## CrO₆PbV (P4₂nm)
ML-r2SCAN+U results
magnon bandwidth: 6.5 meV

## As₆Au₃Hf₂Ti₄ (C2/m)
ML-r2SCAN+rVV10 results
interband ε2 (0.75 eV): 38.5

## Au₂NPdV₂ (P-3m1)
ML-r2SCAN meta-GGA results
interband ε2 (2 eV): 24.3

## AsEuS₄ (I4₁/acd)
ML-HSE06 hybrid DFT results
predicted least direct gap: 1.47 eV

## Cr₂F₁₁Sr₂Tl (I4/mmm)
ML-r2SCAN+U shifted to the HSE06 gap results
onset of direct absorption at 1 per μm: 5.40 eV

## Ge₄Ru₆U (Pm)
ML-r2SCAN meta-GGA results
size of the spin polarisation at Fermi level: 1.1 %

## Na5Cu2Tl5 (C2/m)
ML-r2SCAN meta-GGA results
volume: 24.7 Å³/atom

## Co₄In₃ (Immm)
ML-r2SCAN meta-GGA results
resistivity times mean free path along best axis: 12.1 ×10⁻¹⁶ Ω m²

## defect chalcopyrite zinc aluminum telluride, at 300 K
ML-r2SCAN+rVV10 results
tunnelling percent of conductivity: 0.8

## rhombohedral Al₂O₃(0001)/tetragonal Zr₃GeO₈(101) interface
ML-r2SCAN+rVV10 with HSE06 band edges results
conduction offset (film less substrate): 2.28 eV

## CH₃LaO₇S (P4₃), at 300 K
ML-r2SCAN meta-GGA results
median speed (heat carriers): 2.40 km/s

## ordered ScHf₀.₅Zr₀.₅ (Pmmn)
ML-r2SCAN meta-GGA results
elastic constant (C66): 38.9 GPa